A fitted model's guesses for possibly hypothetical materials (not first-principles results):

Within ML-HSE06+SOC, MgZnO (Mg fraction 0.3125)/AlGaN (Al fraction 0.125), strained to Al₀.₃₇₅Ga₀.₆₂₅N (0001) (remark: this method failed a lab check) is found to have a conduction band offset E_c(Al₀.₁₂₅Ga₀.₈₇₅N) − E_c(Mg₀.₃₁₂₅Zn₀.₆₈₇₅O) of 0.1 eV. In₀.₁₈₇₅Ga₀.₈₁₂₅As₀.₁₈₇₅Sb₀.₈₁₂₅/AlGaSb (Al fraction 0.9375), strained to InP (001) was studied in ML-HSE06+SOC (remark: this method failed a lab check), where its conduction band offset E_c(Al₀.₉₃₇₅Ga₀.₀₆₂₅Sb) − E_c(In₀.₁₈₇₅Ga₀.₈₁₂₅As₀.₁₈₇₅Sb₀.₈₁₂₅) equals 0.2 eV. Within ML-HSE06+SOC, ZnSSe (Se fraction 0.8125)/InGaP (In fraction 0.4375), strained to ZnSe (001) (remark: this method failed a lab check) is found to have a conduction band offset E_c(In₀.₄₃₇₅Ga₀.₅₆₂₅P) − E_c(ZnS₀.₁₈₇₅Se₀.₈₁₂₅) of 0.0 eV. Within ML-HSE06+SOC, GaAs/In₀.₀₆₂₅Al₀.₀₆₂₅Ga₀.₈₇₅As, strained to In₀.₃₇₅Al₀.₆₂₅As (001) (remark: this method failed a lab check) is found to have a conduction band offset E_c(In₀.₀₆₂₅Al₀.₀₆₂₅Ga₀.₈₇₅As) − E_c(GaAs) of 0.0 eV. Within ML-HSE06+SOC, Cd0.75Mg0.25S/Hg0.0625Cd0.9375S0.8125Se0.0625Te0.125 on In0.0625Al0.9375As(001) (remark: this method failed a lab check) is found to have a conduction band offset E_c(Hg₀.₀₆₂₅Cd₀.₉₃₇₅S₀.₈₁₂₅Se₀.₀₆₂₅Te₀.₁₂₅) − E_c(Cd₀.₇₅Mg₀.₂₅S) of -0.4 eV. Within ML-HSE06+SOC, GeSn (Sn fraction 0.125)/Hg₀.₁₂₅Zn₀.₄₃₇₅Cd₀.₀₆₂₅Mg₀.₃₇₅Se, strained to Si₀.₅Ge₀.₅ (110) (remark: this method failed a lab check) is found to have a conduction band offset E_c(Hg₀.₁₂₅Zn₀.₄₃₇₅Cd₀.₀₆₂₅Mg₀.₃₇₅Se) − E_c(Ge₀.₈₇₅Sn₀.₁₂₅) of 0.2 eV. Al0.875Ga0.125Sb/In0.1875Ga0.8125As0.1875Sb0.8125 on Al0.75Ga0.25Sb(001) was studied in ML-HSE06+SOC (remark: this method failed a lab check), where its conduction band offset E_c(In₀.₁₈₇₅Ga₀.₈₁₂₅As₀.₁₈₇₅Sb₀.₈₁₂₅) − E_c(Al₀.₈₇₅Ga₀.₁₂₅Sb) equals -0.8 eV. AlSb/Hg0.0625Zn0.8125Mg0.125Te on InP(001) was studied in ML-HSE06+SOC (remark: this method failed a lab check), where its conduction band offset E_c(Hg₀.₀₆₂₅Zn₀.₈₁₂₅Mg₀.₁₂₅Te) − E_c(AlSb) equals 0.3 eV. Within ML-HSE06+SOC, MgZnO (Mg fraction 0.3125)/In₀.₀₆₂₅Al₀.₁₈₇₅Ga₀.₇₅N, strained to GaN (0001) (remark: this method failed a lab check) is found to have a conduction band offset E_c(In₀.₀₆₂₅Al₀.₁₈₇₅Ga₀.₇₅N) − E_c(Mg₀.₃₁₂₅Zn₀.₆₈₇₅O) of 0.0 eV. In₀.₀₆₂₅Al₀.₃₁₂₅Ga₀.₆₂₅As/InAs, strained to GaAs (001) was studied in ML-HSE06+SOC (remark: this method failed a lab check), where its conduction band offset E_c(InAs) − E_c(In₀.₀₆₂₅Al₀.₃₁₂₅Ga₀.₆₂₅As) equals -0.8 eV. In₀.₃₇₅Al₀.₀₆₂₅Ga₀.₅₆₂₅As/Ge, strained to GaAs (001) was studied in ML-HSE06+SOC (remark: this method failed a lab check), where its conduction band offset E_c(Ge) − E_c(In₀.₃₇₅Al₀.₀₆₂₅Ga₀.₅₆₂₅As) equals 0.2 eV. Within ML-HSE06+SOC, Al₀.₉₃₇₅Ga₀.₀₆₂₅As₀.₃₁₂₅P₀.₂₅Sb₀.₄₃₇₅/Sc₀.₉₃₇₅Ge₀.₀₆₂₅, strained to Si₀.₁₂₅Ge₀.₈₇₅ (001) (remark: this method failed a lab check) is found to have a conduction band offset E_c(Sc₀.₉₃₇₅Ge₀.₀₆₂₅) − E_c(Al₀.₉₃₇₅Ga₀.₀₆₂₅As₀.₃₁₂₅P₀.₂₅Sb₀.₄₃₇₅) of 0.2 eV. GaAsSb (Sb fraction 0.6875)/GaAsSb (Sb fraction 0.4375), strained to InP (110) was studied in ML-HSE06+SOC (remark: this method failed a lab check), where its conduction band offset E_c(GaAs₀.₅₆₂₅Sb₀.₄₃₇₅) − E_c(GaAs₀.₃₁₂₅Sb₀.₆₈₇₅) equals -0.2 eV. AlAsP (P fraction 0.25)/InGaP (In fraction 0.25), strained to GaAs (110) was studied in ML-HSE06+SOC (remark: this method failed a lab check), where its conduction band offset E_c(In₀.₂₅Ga₀.₇₅P) − E_c(AlAs₀.₇₅P₀.₂₅) equals 0.2 eV. Within ML-HSE06+SOC, Al₀.₅Ga₀.₅As₀.₄₃₇₅Sb₀.₅₆₂₅/AlAs, strained to GaSb (001) (remark: this method failed a lab check) is found to have a conduction band offset E_c(AlAs) − E_c(Al₀.₅Ga₀.₅As₀.₄₃₇₅Sb₀.₅₆₂₅) of -0.2 eV. HgZnSe (Hg fraction 0.625)/HgCdSe (Hg fraction 0.1875), strained to Hg₀.₆₂₅Zn₀.₃₇₅Se (110) was studied in ML-HSE06+SOC (remark: this method failed a lab check), where its conduction band offset E_c(Hg₀.₁₈₇₅Cd₀.₈₁₂₅Se) − E_c(Hg₀.₆₂₅Zn₀.₃₇₅Se) equals 0.4 eV. Within ML-HSE06+SOC, Al₀.₅₆₂₅Ga₀.₄₃₇₅As₀.₆₂₅Sb₀.₃₇₅/AlAsSb (Sb fraction 0.0625), strained to ZnSe₀.₉₃₇₅Te₀.₀₆₂₅ (110) (remark: this method failed a lab check) is found to have a conduction band offset E_c(AlAs₀.₉₃₇₅Sb₀.₀₆₂₅) − E_c(Al₀.₅₆₂₅Ga₀.₄₃₇₅As₀.₆₂₅Sb₀.₃₇₅) of -0.2 eV. Within ML-HSE06+SOC, ZnS0.0625Te0.9375/In0.125Ga0.875Sb on Zn0.75Cd0.25Te(001) (remark: this method failed a lab check) is found to have a conduction band offset E_c(In₀.₁₂₅Ga₀.₈₇₅Sb) − E_c(ZnS₀.₀₆₂₅Te₀.₉₃₇₅) of -0.6 eV. Within ML-HSE06+SOC, Zn₀.₆₈₇₅Cd₀.₃₁₂₅S₀.₈₁₂₅Se₀.₁₈₇₅/GaPSb (Sb fraction 0.4375), strained to GaAs (001) (remark: this method failed a lab check) is found to have a conduction band offset E_c(GaP₀.₅₆₂₅Sb₀.₄₃₇₅) − E_c(Zn₀.₆₈₇₅Cd₀.₃₁₂₅S₀.₈₁₂₅Se₀.₁₈₇₅) of 0.4 eV. Within ML-HSE06+SOC, In₀.₀₆₂₅Al₀.₂₅Ga₀.₆₈₇₅N/AlGaN (Al fraction 0.9375), strained to GaN (0001) (remark: this method failed a lab check) is found to have a conduction band offset E_c(Al₀.₉₃₇₅Ga₀.₀₆₂₅N) − E_c(In₀.₀₆₂₅Al₀.₂₅Ga₀.₆₈₇₅N) of 1.1 eV. Within ML-HSE06+SOC, In0.5625Ga0.4375P0.375Sb0.625/In0.1875Al0.75Ga0.0625As0.625Sb0.375 on InP(001) (remark: this method failed a lab check) is found to have a conduction band offset E_c(In₀.₁₈₇₅Al₀.₇₅Ga₀.₀₆₂₅As₀.₆₂₅Sb₀.₃₇₅) − E_c(In₀.₅₆₂₅Ga₀.₄₃₇₅P₀.₃₇₅Sb₀.₆₂₅) of 0.5 eV. Within ML-HSE06+SOC, AlAs0.6875Sb0.3125/Zn0.25Cd0.125Mg0.625Se on GaAs(001) (remark: this method failed a lab check) is found to have a conduction band offset E_c(Zn₀.₂₅Cd₀.₁₂₅Mg₀.₆₂₅Se) − E_c(AlAs₀.₆₈₇₅Sb₀.₃₁₂₅) of -0.1 eV. Within ML-HSE06+SOC, Al₀.₆₂₅Ga₀.₃₇₅As₀.₆₈₇₅P₀.₃₁₂₅/In₀.₁₂₅Al₀.₆₈₇₅Ga₀.₁₈₇₅P, strained to GaAs (001) (remark: this method failed a lab check) is found to have a conduction band offset E_c(In₀.₁₂₅Al₀.₆₈₇₅Ga₀.₁₈₇₅P) − E_c(Al₀.₆₂₅Ga₀.₃₇₅As₀.₆₈₇₅P₀.₃₁₂₅) of -0.3 eV. Within ML-HSE06+SOC, ZnCdSe (Zn fraction 0.375)/Zn₀.₃₁₂₅Mg₀.₆₈₇₅S₀.₈₇₅Se₀.₁₂₅, strained to Zn₀.₅₆₂₅Mg₀.₄₃₇₅S (001) (remark: this method failed a lab check) is found to have a conduction band offset E_c(Zn₀.₃₁₂₅Mg₀.₆₈₇₅S₀.₈₇₅Se₀.₁₂₅) − E_c(Zn₀.₃₇₅Cd₀.₆₂₅Se) of 1.0 eV.